Surrogate-model predictions

We ran ML-estimated HSE06 on a N_O-Sb_Ga pair in β-Ga2O3 (space group C2/m, no. 12) and found that its binding energy (positive if they attract) (N_O(-1) + Sb_Ga(0) → N_O–Sb_Ga(-1)) is 0.34 eV.
We ran surrogate HSE06 on S on N's site next to a vacancy of N in wurtzite GaN (space group P63mc) and found that its binding energy (positive if they attract) (S_N(+1) + v_N(0) → S_N–v_N(+1)) is 0.42 eV.
We ran surrogate HSE06 on a B_Al-In_Al pair in α-Al2O3 (space group R-3c, no. 167) and found that its binding energy (positive if they attract) (B_Al(-2) + In_Al(-2) → B_Al–In_Al(-4)) is 0.67 eV.
When C on As's site next to Ga on As's site in zinc-blende GaAs (space group F-43m) is calculated with ML-HSE06, the binding energy (positive if they attract) (C_As(-1) + Ga_As(0) → C_As–Ga_As(-1)) is 0.24 eV.